Neural-network predictions (not first-principles results)

BaHCl (No. 129); ML-HSE06; estimated band gap 4.38 eV
K2Ag2PuSe4 (C2/m); ML-HSE06; estimated band gap 0.69 eV
Na2PbO2 (No. 60); ML-GW (G0W0@r²SCAN); estimated band gap 4.09 eV
RbHg2F5 (No. 14); ML-HSE06; estimated band gap 3.27 eV